Estimated by a model fitted to DFT

diamond-cubic Ge (space group Fd-3m), Sn on Ge's site next to interstitial Be; estimated HSE06; E_b (Sn_Ge⁰ + Beᵢ²⁺ → (Sn_Ge-Beᵢ)²⁺, > 0 is attractive): 0.04 eV
4H-SiC (space group P6₃mc, No. 186), Mg_Si–Kᵢ complex; estimated HSE06; E_b (neutral defects, > 0 is attractive): 3.46 eV